Estimates for ideal, clean interfaces

Calculations on trititanium aluminide (0001) on top of zinc selenide (110) with estimated r2SCAN+rVV10 (remark: this method failed a lab check: work of separation) yield a work of separation (WoS) of 2.06 J/m².
With estimated r2SCAN+rVV10, we obtain for nickel(II) sulfide (02-21) on top of PtAl(110) a work of separation (WoS) of 1.94 J/m².
Calculations on zirconium germanate (001) on top of potassium trisulfide (100) with estimated r2SCAN+rVV10 yield a work of separation (WoS) of 0.61 J/m².
Calculations on the interface between lead(001) and molybdite-structured molybdenum trioxide (100) with estimated r2SCAN+rVV10 (remark: this method failed a lab check: a work of adhesion's change between two substrates) yield an interfacial cleavage energy of 0.61 J/m².